All results below come from a machine-learned surrogate that estimates what the named method would give; none is a calculation or measurement. Some random noise has been added.

In the case of substitutional Sb where Ti (hcp) meets Si(110) (remark: an idealized interface), the interfacial dopant segregation energy from ML-estimated r2SCAN is -1.5 eV.
Here the energy of segregation (dopant at the optimal interface site minus dopant in the semiconductor) for the V4As3 (relaxed from COD 1527137)/Si(111) interface with interstitial Ag (remark: an idealized interface) is given by ML-estimated r2SCAN as about -0.6 eV.
For the Cu/Si(110) heterointerface hosting interstitial Mo (remark: an idealized interface), ML-estimated r2SCAN gives the interface segregation energy (lowest-energy interface site minus semiconductor bulk site) as -1.5 eV.
With the ML-estimated r2SCAN functional, the interface segregation energy for interstitial Co at the interface that Si(001) forms with TiSb (relaxed from COD 1531830) (remark: an idealized interface) works out to -2.8 eV.
Note on Te substituting for Si at the interface between Zr2Si (relaxed from COD 2310931) and Si(111) (remark: an idealized interface): segregation energy with ML-estimated r2SCAN is about -1.4 eV.
Based on ML-estimated r2SCAN, the dopant segregation energy (positive if the dopant prefers the semiconductor interior to every interface site) for Sn on a host lattice site at the interface between BaGe and Si(001) (remark: an idealized interface) is estimated at about -1.0 eV.
We report the ML-estimated r2SCAN interface segregation energy (lowest-energy interface site minus semiconductor bulk site) for an interstitial Ru atom at the interface that Si(001) forms with ScPd3 (remark: an idealized interface) as about -2.4 eV.
ML-estimated r2SCAN puts the segregation energy for the Pd interstitial at the interface of Ge(111) with an overlayer of PtPb4 (relaxed from COD 1539051) (remark: an idealized interface) at -1.0 eV.
Evaluating the dopant segregation energy for a substitutional Ga atom at the plane of contact between amorphous Y2O3 and Si(001) (remark: an idealized interface; a learned potential made the glass) with ML-estimated r2SCAN gives about 0.2 eV.
With the ML-estimated r2SCAN functional, the interfacial segregation energy for an interstitial Zr atom at an interface site in the YNi/Ge(110) stack (remark: an idealized interface) works out to about -2.57 eV.
The predicted interfacial segregation energy for Ni at an interstitial site at the boundary between Si(001) and a film of amorphous Ga0.9Al0.1O1.5 (remark: an idealized interface; a learned potential made the glass), using ML-estimated r2SCAN, is -0.11 eV.
